Estimated by a model fitted to DFT

{"compound": "cubic BN", "system": "Ta substituting for B paired with an extra Na atom between lattice sites at nearest-neighbour distance", "method": "surrogate HSE06", "remark": "shallow levels aren't counted", "transition level above valence band (0/-1) [eV]": 5.29}
{"compound": "Cu2O", "space_group": "Pn-3m", "system": "complex of Hf in place of one Cu atom and a Na atom occupying a Cu site", "method": "ML-estimated HSE06", "binding energy (Fermi level at mid-gap) [eV]": 0.25}